Estimates for ideal, clean interfaces

Q: What does ML-predicted r2SCAN+rVV10 give for Fm-3m YP(100) on I4/mmm Pt2Si(101)?
A: The interfacial work of separation is 1.9 J m⁻².

Q: What does ML-predicted r2SCAN+rVV10 give for a film of Mo5Ge3(101) on HfIr3(111)?
A: The interfacial work of separation is 4.7 J m⁻².

Q: What does ML-predicted r2SCAN+rVV10 give for a film of Na(111) on hexagonal Si3N4(10-10) (remark: this method failed a lab check: work of separation)?
A: The interfacial work of separation is 1.7 J m⁻².

Q: What does ML-predicted r2SCAN+rVV10 give for β-NaFeO2-structured LiGaO2(100) with an In(101) overlayer (remark: this method failed a lab check: a work of adhesion's change between two substrates)?
A: The interfacial work of separation is 1.2 J m⁻².

Task: estimate the ML-predicted r2SCAN+rVV10 result for a film of YIr2(110) on CaWO4(001) (remark: this method failed a lab check: work of separation).
Answer: interfacial work of separation 1.3 J m⁻²

Task: estimate the ML-predicted r2SCAN+rVV10 result for a film of NbIr3(100) on BaMoO3(100).
Answer: interfacial work of separation 4.1 J m⁻²

Task: estimate the ML-predicted r2SCAN+rVV10 result for a film of AcH2(110) on PdCoO2(01-12).
Answer: interfacial work of separation 2.2 J m⁻²

Q: What does ML-predicted r2SCAN+rVV10 give for a film of IrO2(101) on hexagonal C(0001)?
A: The interfacial work of separation is 0.4 J m⁻².

Q: What does ML-predicted r2SCAN+rVV10 give for a film of PdHg(101) on Co2B(101)?
A: The interfacial work of separation is 2.8 J m⁻².

Q: What does ML-predicted r2SCAN+rVV10 give for a film of ScB12(111) on hexagonal CdSe(0001)A (remark: this method failed a lab check: work of separation)?
A: The interfacial work of separation is 1.2 J m⁻².

Task: estimate the ML-predicted r2SCAN+rVV10 result for a film of AgInSe2(110) on SrS2(112).
Answer: interfacial work of separation 0.8 J m⁻²

Task: estimate the ML-predicted r2SCAN+rVV10 result for a film of Hf3Te2(001) on NdCd(110).
Answer: interfacial work of separation 1 J m⁻²

Task: estimate the ML-predicted r2SCAN+rVV10 result for a film of Pt(100) on Ba3MgNb2O9(01-11) (remark: this method failed a lab check: work of separation).
Answer: interfacial work of separation 2 J m⁻²

Q: What does ML-predicted r2SCAN+rVV10 give for P21/m Ir4Si5(10-1) on Pm-3m ZrRu(100)?
A: The interfacial work of separation is 4.1 J m⁻².

Task: estimate the ML-predicted r2SCAN+rVV10 result for I4/mcm RbN3(001) on F-43m ZnTe(100).
Answer: interfacial work of separation 0.9 J m⁻²

Q: What does ML-predicted r2SCAN+rVV10 give for a film of Pd20Te7(11-20) on RbLuSe2(10-14) (remark: this method failed a lab check: work of separation)?
A: The interfacial work of separation is 0.9 J m⁻².

Q: What does ML-predicted r2SCAN+rVV10 give for a film of CoPt(001) on Ni3Si(111)?
A: The interfacial work of separation is 4.4 J m⁻².

Q: What does ML-predicted r2SCAN+rVV10 give for a film of BaNb4O6(001) on Sr(10-10)?
A: The interfacial work of separation is 2.2 J m⁻².

Task: estimate the ML-predicted r2SCAN+rVV10 result for P4132 Nb3Al2C(100) on Cmmm Nb5B6(010).
Answer: interfacial work of separation 5.2 J m⁻²

Task: estimate the ML-predicted r2SCAN+rVV10 result for scheelite-structured LiYF4(101) with a Sr(001) overlayer (remark: this method failed a lab check: a work of adhesion's change between two substrates).
Answer: interfacial work of separation 0.5 J m⁻²

Task: estimate the ML-predicted r2SCAN+rVV10 result for a film of LaCu2(10-11) on RbDyO2(10-14) (remark: this method failed a lab check: work of separation).
Answer: interfacial work of separation 1.2 J m⁻²

Task: estimate the ML-predicted r2SCAN+rVV10 result for aluminium diboride-structured MgB2(10−11) with a Ta(110) overlayer (remark: this method has passed no lab check, and failed one on pairs that react).
Answer: interfacial work of separation 4.1 J m⁻²

Task: estimate the ML-predicted r2SCAN+rVV10 result for a film of TiRu(110) on TaSe3(001).
Answer: interfacial work of separation 2.4 J m⁻²

Task: estimate the ML-predicted r2SCAN+rVV10 result for a film of Ni3P(110) on Cr3Si(100).
Answer: interfacial work of separation 3.8 J m⁻²